# Surrogate-model predictions for materials that may not exist (not simulated directly)

A Ti-for-Al substitution in ordered Al0.75Ga0.25As (space group P21/c) was studied in an ML model of the study of a defect (r2SCAN, against HSE06's band edges) (remark: further charges may be stable), where its defect's formation energy in mid-gap, under the growth that favours it equals 1.68 eV. Cr3Co7GeBi (space group C2/m) was studied in ML-r²SCAN, where its formation energy equals 0.12 eV/atom. glassy Al2O3–ZrO2–HfO2–La2O3 (43.7 mol% Al2O3, 41.5 mol% ZrO2, 10.4 mol% HfO2, 4.4 mol% La2O3) was studied in ML-r²SCAN (remark: a learned potential made the glass), where its static dielectric constant equals 14.7. glassy HfO2–SnO2–Ga2O3 (53.3 mol% HfO2, 38 mol% SnO2, 8.7 mol% Ga2O3) was studied in ML-r²SCAN (remark: a learned potential made the glass), where its static dielectric constant equals 16.0. Ba2CaTeO6 (space group R-3) was studied in ML-HSE06, where its estimated band gap equals 5.36 eV. MgNi3 (space group R-3m) was studied in ML-r²SCAN, where its plasma frequency equals 4.11 eV. Within ML-r2SCAN+rVV10, CsInI2 (space group R-3m) is found to have an estimated band gap of 2.74 eV. Within ML-r²SCAN, LaGaGe (space group Cc) is found to have a bulk modulus of 71 GPa. The (11-20) surface of InCr6Te8 (space group R-3) was studied in ML-r2SCAN+rVV10, where its work function equals 4.91 eV. the arsenic telluride (100)/HfPdSn (110) interface was studied in ML-r2SCAN+rVV10 with HSE06 band edges, where its valence offset (film less substrate) equals -0.16 eV. Within an ML model of a dielectric-dependent hybrid+SOC, the interface of YGa0.75Sc0.25O3 with LaAl0.75Ga0.25O3, pseudomorphic on YGa0.75Sc0.25O3(001) (remark: this method failed a lab check) is found to have an electron barrier from the first layer into the second of -0.69 eV. Within ML-r2SCAN+rVV10 with HSE06 band edges, Pm-3m NbIr3(110) on F-43m BeSe(110) (remark: this method failed a lab check) is found to have an electron barrier of 1.72 eV.